| compound | space group | theory | ratio of absorption cross-section to particle volume for a small sphere suspended in water at wavelengths of 400 to 700 nm [μm²/μm³] |
|---|---|---|---|
| orthorhombic Cu2 Ni1 Ta1 | Pmmn | ML-r2SCAN meta-GGA | 10.9 |
| tetragonal Co2 Sc1 Ti2 | I4/mmm | ML-r2SCAN meta-GGA | 10.9 |
| orthorhombic Ag2 Sn5 Sr1 | Immm | ML-r2SCAN meta-GGA | 12.7 |
| hexagonal Be2 Ni1 | P6_3/mmc | ML-r2SCAN meta-GGA | 17.0 |
| La2HfMg2Zr4Rh5 | P-3 | ML-r2SCAN meta-GGA | 14.8 |
| tetragonal Al1 As4 O3 Y2 | P-4m2 | ML-r2SCAN meta-GGA | 14.5 |
| Y3HfRh4 | P4/mmm | ML-r2SCAN meta-GGA | 21.5 |
| orthorhombic Ge10 Lu2 Mn2 Rh6 Y1 | Fmmm | ML-r2SCAN meta-GGA | 13.0 |
| La8Dy8CSe8S6N | P-1 | ML-r2SCAN meta-GGA | 23.1 |
| Sr5Ca5Zn4Ga2 | R3m | ML-r2SCAN meta-GGA | 40.8 |
| tetragonal P4 Pd5 Pt1 | P4/mmm | ML-r2SCAN meta-GGA | 19.0 |
| Ca7Ga7Si7Ir5Pd15 | P3m1 | ML-r2SCAN meta-GGA | 20.3 |
| orthorhombic Cu1 Ga1 La1 Zn2 | Imm2 | ML-r2SCAN meta-GGA | 21.0 |
| Al7Ir6B8 | P6/m | ML-r2SCAN meta-GGA | 10.9 |
| rhombohedral ordered Hf0.5Ti0.5Sb0.5P0.5 | R-3m | ML-r2SCAN meta-GGA | 12.6 |
| monoclinic Cu4 Ga2 Sc1 Zn2 | C2/m | ML-r2SCAN meta-GGA | 15.7 |
| Y4MnN5 | P4/nmm | ML-r2SCAN meta-GGA | 11.8 |
| SrYAg2 | P63/mmc | ML-r2SCAN meta-GGA | 36.2 |
| orthorhombic Fe5 Ta1 W6 | Immm | ML-r2SCAN meta-GGA | 10.6 |
| Ca6MgIn11Ga9 | P4/mmm | ML-r2SCAN meta-GGA | 11.3 |
| tetragonal Al1 Fe4 Ge3 Y2 | P-4m2 | ML-r2SCAN meta-GGA | 17.4 |
| orthorhombic Rh1 Sn1 Yb1 | Pnma | ML-r2SCAN meta-GGA | 21.1 |
| tetragonal Cu6 La2 P5 | I4/mmm | ML-r2SCAN meta-GGA | 16.0 |
| rhombohedral Fe3 Sb2 V2 | R3m | ML-r2SCAN meta-GGA | 9.5 |